Estimated by a model fitted to DFT

monoclinic HfO2, complex of a V_O vacancy and a Na atom at an interstitial site by estimated HSE06 (remark: shallow levels aren't counted) => 0/-1 charge-state transition energy above the VBM 5.18 eV
α-Al2O3 (R-3c), Si_Al-Te_O pair by surrogate HSE06 (remark: shallow levels aren't counted) => +1/-1 level relative to the VBM 6.61 eV